# A fitted model's guesses for possibly hypothetical materials

We ran ML-r2SCAN+rVV10 on the Pb(111)/Mo-terminated SrMoO3(001) (cubic perovskite structure) interface and found that its interfacial spacing d is 2.79 Å.
We ran ML-r2SCAN+rVV10 on R-3m LiPb(10-11) on Pbam Ru5Si3(100) and found that its contact potential across the interface is -0.99 eV.
We ran ML-r²SCAN on Nb5SiBi2 (space group I4/mcm) and found that its density of states at the Fermi level is 0.667 per eV per atom.
We ran ML-r²SCAN on orthorhombic YbAu2 (space group Cmcm, #63) and found that its elastic constant C13 is 68 GPa.